Approximate values from a learned model for real and hypothetical materials (not calculations).

We ran ML-RPBE on the (011) surface plane of Pd4BiSnGd4 [P1, #1] and found that its ΔE_H (RPBE) is -0.35 eV. We ran an ML model of the study of adsorption in HSE06+D4 (starting from r2SCAN+rVV10's structures) on the (0001) surface plane of Ge16Te12SeS3 [P-6, #174] and found that its H adsorption energy (HSE06+D4) is 0.44 eV. We ran ML-RPBE on the (010) surface plane of U3NiCo5Ru3 [Pmn21, #31] and found that its ΔE_H (RPBE) is -0.60 eV. When the (010) surface plane of IrNd [Cmcm, #63] is calculated with an ML model of the study of adsorption in HSE06+D4 (starting from r2SCAN's structures), the H2O adsorption energy (HSE06+D4) is -0.84 eV. We ran ML-RPBE on the (100) surface plane of V6Sc2Zr3B12 [C2, #5] and found that its ΔE_O (RPBE) is -2.75 eV. We ran ML-RPBE on the (116) surface of In3Ga8SbPt28 [I4/mmm] and found that its ΔE_H (RPBE) is -0.48 eV. When the (013) surface plane of Au3Pd4CuInZn2 [Pmm2, #25] is calculated with ML-RPBE, the ΔE_N (RPBE) is 1.71 eV. When the (10-1) surface of SrV3O8 [P21/m] is calculated with an ML model of the study of adsorption in HSE06+D4 (starting from r2SCAN's structures), the OH adsorption energy (HSE06+D4) is 0.53 eV. When the (010) surface of Ru2ReIn [Cmcm] is calculated with ML-RPBE, the ΔE_C (RPBE) is 2.96 eV. When the (001) surface plane of Y2BaO4 [Pnma, #62] is calculated with an ML model of the study of adsorption in HSE06 (starting from r2SCAN's structures), the energy of adsorption of CO from the Heyd–Scuseria–Ernzerhof (HSE06) functional is -0.39 eV. We ran ML-r2SCAN on the (001) surface of CoRuAlSi [Pmma] and found that its r²SCAN ΔE_ads(H) is -0.41 eV. We ran ML-RPBE on the (100) surface plane of Ni4V3Zr2 [P21/c, #14] and found that its ΔE_N (RPBE) is -1.96 eV. We ran ML-RPBE on the (101) surface plane of InGd [P4/mmm, #123] and found that its ΔE_OH* (RPBE) is -1.64 eV. When the (111) surface plane of CrNbC [P21212, #18] is calculated with ML-r2SCAN, the *H2O adsorption energy ΔE from r2SCAN is -1.17 eV. When the (114) surface plane of Al6Cu6Ca [Immm, #71] is calculated with an ML model of the study of adsorption in HSE06 (starting from r2SCAN's structures), the HSE06 adsorption energy of S is -2.07 eV. When the (001) surface plane of Au11RhMg10Pd2 [P-4m2, #115] is calculated with an ML model of the study of adsorption in HSE06+D4 (starting from r2SCAN's structures), the NH3 adsorption energy (HSE06+D4) is -0.85 eV. When the (103) surface plane of Pd2V2Sc [I4/mmm, #139] is calculated with ML-r2SCAN, the r²SCAN ΔE_ads(H) is -0.91 eV. When the (102) surface plane of ScThSrAs2 [P4mm, #99] is calculated with an ML model of the study of adsorption in HSE06 (starting from r2SCAN+rVV10's structures), the HSE06 adsorption energy of S is -3.37 eV. When the (112) surface plane of AuPd6Nb [P4/mmm, #123] is calculated with ML-RPBE, the ΔE_CO* (RPBE) is -1.37 eV. When the (001) surface of Sr3Pd8Sb7In [P4mm] is calculated with ML-BEEF-vdW, on RPBE's structures, the BEEF-vdW adsorption energy of CO is -0.55 eV. When the (11-21) surface plane of InLaEu [P-62m, #189] is calculated with an ML model of the study of adsorption in HSE06+D4 (starting from r2SCAN's structures), the OH adsorption energy (HSE06+D4) is -2.52 eV. When the (113) surface plane of FeMnSi5 [Cmcm, #63] is calculated with an ML model of the study of adsorption in HSE06 (starting from r2SCAN's structures), the energy of adsorption of CH3 from the Heyd–Scuseria–Ernzerhof (HSE06) functional is 0.06 eV. We ran ML-RPBE on the (210) surface plane of ZnRhEr [Pnma, #62] and found that its ΔE_C (RPBE) is 3.00 eV. We ran ML-RPBE on the (0001) surface plane of Ga4Ir2Co3Si2 [P-3m1, #164] and found that its ΔE_OH* (RPBE) is -0.16 eV. We ran ML-r2SCAN on the (20-1) surface of Rb2Po5 [C2/m] and found that its r²SCAN ΔE_ads(H) is 0.54 eV. When the (21-34) surface plane of GaSc3O6 [R-3, #148] is calculated with an ML model of the study of adsorption in HSE06 (starting from r2SCAN's structures), the HSE06 adsorption energy of F is 0.46 eV. We ran ML-RPBE on the (11-21) surface of Cr3Co3SiP2 [P-62m] and found that its ΔE_N (RPBE) is -0.84 eV. When the (100) surface plane of Ru6Ta2C [Fm-3m, #225] is calculated with ML-RPBE, the ΔE_N (RPBE) is -1.14 eV. When the (100) surface plane of PbTi [Fm-3m, #225] is calculated with ML-RPBE, the ΔE_H (RPBE) is 0.02 eV. We ran ML-RPBE on the (100) surface plane of FeAu2Cu [Fm-3m, #225] and found that its ΔE_O (RPBE) is 0.99 eV. We ran ML-RPBE on the (001) surface plane of VSiNi13SbAs2 [P4/nmm, #129] and found that its ΔE_H (RPBE) is -0.29 eV. When the (31-2) surface plane of MnNi2Se4 [C2/m, #12] is calculated with ML-RPBE, the ΔE_H (RPBE) is 0.26 eV.